Estimates for ideal, clean interfaces

a hexagonal WB₂(0001)/cubic BaNbO₃(100) stack was studied in ML-predicted r2SCAN+rVV10, where its work of interfacial separation equals 2.94 J m-2.

an orthorhombic Cu₃Ge(001)/tetragonal WSi₂(001) stack was studied in ML-predicted r2SCAN+rVV10, where its work of interfacial separation equals 2.66 J m-2.

Cmc21 WP2(010) on P-3m1 PtSe2(0001) was studied in ML-predicted r2SCAN+rVV10, where its work of interfacial separation equals 0.35 J m-2.

Pnma IrGe(001) on P6/mmm YB2(10-10) was studied in ML-predicted r2SCAN+rVV10, where its work of interfacial separation equals 3.78 J m-2.

Within ML-predicted r2SCAN+rVV10, a rhombohedral MoS₂(0001)/hexagonal Li₃P(0001) stack is found to have a work of interfacial separation of 0.38 J m-2.

Ti(0001) on Ta2B(101) (CuAl2 structure) was studied in ML-predicted r2SCAN+rVV10 (remark: this method has passed no lab check, and failed one on pairs that react), where its work of separation (WoS) equals 4.78 J m-2.

a Be(0001) coating on WO₃(−101) was studied in ML-predicted r2SCAN+rVV10 (remark: this method failed a lab check: a work of adhesion's change between two substrates), where its work of separation (WoS) equals 1.25 J m-2.

P63/mmc Ti2GaN(10-10) on Fm-3m Cu(110) was studied in ML-predicted r2SCAN+rVV10, where its work of interfacial separation equals 1.98 J m-2.

P21/m Ir4Si5(001) on Pm-3n Mo3Ge(111) was studied in ML-predicted r2SCAN+rVV10, where its work of interfacial separation equals 4.46 J m-2.

a hexagonal MoSe₂(0001)/cubic BaO(100) stack was studied in ML-predicted r2SCAN+rVV10, where its work of interfacial separation equals 0.41 J m-2.

a CoAl(110) coating on LaInO₃(001) was studied in ML-predicted r2SCAN+rVV10 (remark: this method failed a lab check: a work of adhesion's change between two substrates), where its work of separation (WoS) equals 2.29 J m-2.

Sc(0001) on MoB(110) (α-MoB structure) was studied in ML-predicted r2SCAN+rVV10 (remark: this method has passed no lab check, and failed one on pairs that react), where its work of separation (WoS) equals 4.04 J m-2.

Zr(0001) on Sr-ended SrSnO3(010) (orthorhombic perovskite structure) was studied in ML-predicted r2SCAN+rVV10 (remark: this method failed a lab check: a work of adhesion's change between two substrates), where its work of separation (WoS) equals 1.89 J m-2.

Within ML-predicted r2SCAN+rVV10, a cubic ZrIr₃(100)/rhombohedral Zr₃O(10-11) stack is found to have a work of interfacial separation of 5.33 J m-2.

Within ML-predicted r2SCAN+rVV10, a cubic BAs(100)/orthorhombic Ba₂ZnAs₂(010) stack is found to have a work of interfacial separation of 1.35 J m-2.

Within ML-predicted r2SCAN+rVV10, a monoclinic CuAl(11-2)/cubic SrS(100) stack (remark: this method failed a lab check: work of separation) is found to have a work of interfacial separation of 0.9 J m-2.

a rhombohedral Ni₃C(10-14)/monoclinic HfSe₃(001) stack was studied in ML-predicted r2SCAN+rVV10 (remark: this method failed a lab check: work of separation), where its work of interfacial separation equals 1.85 J m-2.

a rhombohedral BiAlO₃(11-20)/cubic Cu₃TaS₄(110) stack was studied in ML-predicted r2SCAN+rVV10, where its work of interfacial separation equals 1.17 J m-2.

P63/mmc Tl(10-11) on Pmn21 WTe2(001) was studied in ML-predicted r2SCAN+rVV10, where its work of interfacial separation equals 0.55 J m-2.

Within ML-predicted r2SCAN+rVV10, a 1T'-MoTe₂(001)/cubic ScN(100) stack (remark: this method failed a lab check: work of separation) is found to have a work of interfacial separation of 0.68 J m-2.

Pna21 ZnSiN2(010) on P21 HfZrO4(001) [ferroelectric hafnia (100)] was studied in ML-predicted r2SCAN+rVV10, where its work of interfacial separation equals 3.13 J m-2.

Pm-3m TmTl(100) on Pnnm PtGe2(010) was studied in ML-predicted r2SCAN+rVV10, where its work of interfacial separation equals 3.04 J m-2.

Within ML-predicted r2SCAN+rVV10, a hexagonal CdS(10-10)/hexagonal PbI₂(0001) [4H polytype] stack is found to have a work of interfacial separation of 0.21 J m-2.

a cubic Mo₃Ga(110)/monoclinic HfTe₃(001) stack was studied in ML-predicted r2SCAN+rVV10, where its work of interfacial separation equals 2.32 J m-2.

Pm-3m LaMg(110) on P-3m1 Er2O2Se(0001) was studied in ML-predicted r2SCAN+rVV10 (remark: this method failed a lab check: work of separation), where its work of interfacial separation equals 1.54 J m-2.

Within ML-predicted r2SCAN+rVV10, a cubic YPd₃(100)/rhombohedral LaCuO₃(01-12) stack is found to have a work of interfacial separation of 4.75 J m-2.

Pnma Ni3B(010) on P21/m TiS3(001) was studied in ML-predicted r2SCAN+rVV10 (remark: this method failed a lab check: work of separation), where its work of interfacial separation equals 2.45 J m-2.

Within ML-predicted r2SCAN+rVV10, R-3m PdCoO2(01-12) on P21/c Pd7Se2(001) is found to have a work of interfacial separation of 1.54 J m-2.

Within ML-predicted r2SCAN+rVV10, C2/c SrGa4O7(100) on Pnma TlF3(010) is found to have a work of interfacial separation of 1.12 J m-2.

a FeB-type ZrGe(110)/orthorhombic InGaN₂(010) [wurtzite (10-10)] stack was studied in ML-predicted r2SCAN+rVV10 (remark: this method failed a lab check: work of separation), where its work of interfacial separation equals 2.17 J m-2.

Ce(001) on SrO(110) (rock salt structure) was studied in ML-predicted r2SCAN+rVV10 (remark: this method failed a lab check: a work of adhesion's change between two substrates), where its work of separation (WoS) equals 1.78 J m-2.

P4/mmm PdHg(101) on Pnma SrCaSi(001) was studied in ML-predicted r2SCAN+rVV10 (remark: this method failed a lab check: work of separation), where its work of interfacial separation equals 1.6 J m-2.